In place of calculations or measurements, all entries below give a machine-learned model's estimate of what the named method would yield. Some random noise has been added.

With ML-HSE06, the pair binding energy for Si (Fd-3m) with an interstitial Al atom sitting right next to one Cr atom in place of a host Si atom (remark: all defects neutral) is 3.83 eV.
This section concerns germanium containing interstitial Nb attached to a vacancy whose nearest neighbours include one Bi, whose interstitial binding energy (relative to the existing neutral cluster and a distant neutral interstitial, positive if bound) in ML-HSE06 is 2.5 eV.
With exchange and correlation described by ML-HSE06, the neutral-interstitial binding energy for Ge (Fd-3m) containing a single Zn interstitial attached to a vacancy with four As on neighbouring lattice sites is about 3.4 eV.
Estimated defect-pair binding energy for a complex of substitutional Br on the Si site and Ge on a host lattice site at nearest-neighbour separation in silicon (remark: all defects neutral) (ML-HSE06): about 0.52 eV.
In the ML-HSE06 description of the defect in Ge (Fd-3m) made by adding the Pd_i defect to the vacancy-dopant cluster Al4V, the incremental binding energy (separate cluster and interstitial minus the combined complex, all neutral) is 3.2 eV.
The ML-HSE06 number for the interstitial-to-cluster binding energy of a vacancy whose nearest neighbours include three Se in silicon with an extra Au atom between lattice sites attached (remark: all defects neutral) is 2.92 eV.
The ML-HSE06 functional places the incremental binding energy (separate cluster and interstitial minus the combined complex, all neutral) for an extra Li atom between lattice sites trapped by a single AsV defect in Ge at about 1.78 eV.
For the nearest-neighbour pair of the Na_i defect and Sn on the Ge sublattice in SiGe, ordered as zinc blende (the real alloy is random), ML-HSE06 gives the defect binding energy (pair and separate parts all uncharged, positive means bound) as 0.4 eV.
Checked the ML-HSE06 pair dissociation energy (energy needed to split the neutral pair into isolated neutral defects) for Nb at an interstitial site paired with one Ta atom in an interstitial position at nearest-neighbour distance in silicon and got 1.0 eV.
For interstitial Ti bound to a cluster of four Zn substituted next to a vacancy in silicon (remark: all defects neutral), ML-HSE06 gives the incremental interstitial binding energy as 1.2 eV.
ML-HSE06 puts the neutral binding energy (referenced to the two isolated neutral defects, positive if pairing is favoured) for Ca on the Si sublattice as a nearest neighbour of interstitial Cl in silicon at about 2.5 eV.
For a monovacancy with two Ga substituted in its first shell in Ge (Fd-3m) after capturing the Al_i defect (remark: all defects neutral), ML-HSE06 gives the interstitial-to-cluster binding energy as 4.5 eV.
The ML-HSE06 data give the pair binding strength (energy by which the neutral pair lies below its separate neutral constituents) for the nearest-neighbour configuration of an empty Si lattice site and Cr occupying one Ge site in SiGe, ordered as zinc blende (the real alloy is random) as 1.8 eV.
